Properties predicted by machine learning.

We ran ML-r²SCAN on SrAu6Zn6 [Immm] and found that its Young's modulus is 69 GPa.

We ran ML-r²SCAN on Ba13Mg14Sb2Pd [C2/m] and found that its Young's modulus is 27.5 GPa.

When tetragonal intermetallic ZrNi4Pb [P4/nmm] is calculated with ML-r²SCAN, the Young's modulus is 115 GPa.

We ran ML-r²SCAN on monoclinic intermetallic MgMnGa [P2_1/m] and found that its Young's modulus is 90 GPa.

We ran ML-r2SCAN+rVV10 on hexagonal strontium carbide (SrC18) [P-62m] and found that its Young's modulus is 255 GPa.

We ran ML-r²SCAN on Cr2CuSeO9 [P21] and found that its Young's modulus is 103 GPa.

We ran ML-r2SCAN+rVV10 on tetragonal cesium europium tin telluride (Cs2EuSnTe4) [I-42m] and found that its Young's modulus is 23.3 GPa.

We ran ML-r²SCAN on Gd3Ga9Os2Ru [P3m1] and found that its Young's modulus is 167 GPa.

When Mn3Cd9Te4Se12 [P1] is calculated with ML-r²SCAN, the Young's modulus is 27.2 GPa.

When Li4Al3S6I [P-4m2] is calculated with ML-r²SCAN, the Young's modulus is 51 GPa.

We ran ML-r2SCAN+rVV10 on monoclinic potassium neodymium lead sulfide (KNdPbS4) [P2_1] and found that its Young's modulus is 40.6 GPa.

We ran ML-r²SCAN on DyCdSn3Pd5 [P-42m] and found that its Young's modulus is 71 GPa.